Estimates for ideal, clean interfaces

Calculations on VN (100) on top of TiGa3 (112) with surrogate r²SCAN+rVV10 yield a work of separation of 1.6 J/m².
With surrogate r²SCAN+rVV10, we obtain for Ti2N (110) on top of LaGa2 (0001) a work of separation of 3.3 J/m².
With surrogate r²SCAN+rVV10, we obtain for P-3m1 CaMg2As2(10-11) on P-421m BaTe3(100) a work of separation of 0.5 J/m².
With surrogate r²SCAN+rVV10, we obtain for Fm-3m Pd(110) on P63mc ZnS(0001)B (remark: this method failed a lab check: work of separation) a work of separation of 1.7 J/m².
With surrogate r²SCAN+rVV10, we obtain for Fd-3m Ge(110) on Pnnm FeAs2(010) a work of separation of 1.4 J/m².
Calculations on I4/mcm Hf2Ge(101) on Fm-3m VH2(111) with surrogate r²SCAN+rVV10 yield a work of separation of 2.4 J/m².
Calculations on Pt2Ge3 (100) on top of Cu2MgSiSe4 (110) with surrogate r²SCAN+rVV10 (remark: this method failed a lab check: work of separation) yield a work of separation of 1 J/m².
Calculations on Ni2Si (001) on top of monoclinic MoO2 (10-1) with surrogate r²SCAN+rVV10 yield a work of separation of 2 J/m².
Calculations on bcc W (100) on top of Tc (0001) with surrogate r²SCAN+rVV10 yield a work of separation of 5.6 J/m².
With surrogate r²SCAN+rVV10, we obtain for LiPd (10-11) on top of CdCN2 (11-20) (remark: this method failed a lab check: work of separation) a work of separation of 1.7 J/m².
Calculations on V (110) on top of BP (110) with surrogate r²SCAN+rVV10 (remark: this method failed a lab check: work of separation) yield a work of separation of 4 J/m².
With surrogate r²SCAN+rVV10, we obtain for I4/mmm Ba4Sb2O(101) on P4/mbm RbAlF4(100) a work of separation of 0.5 J/m².